glassy silicon-antimony-tellurium-selenium (11 at.% Si, 9 at.% Sb, 44 at.% Te and 36 at.% Se) / an ML model of a learned potential / density ρ: 4.8 g cm⁻³